Neural-network predictions for known or invented materials (not first-principles results).

We ran ML-HSE06 on GaCrO4 (#1) and found that its electronic permittivity is 4.4.